Calculated results with some random noise added

monoclinic HfO2 (P21/c), Si on Hf's site next to Ti on Hf's site | approximate HSE06 | transition level above valence band (+1/0): 0.9 eV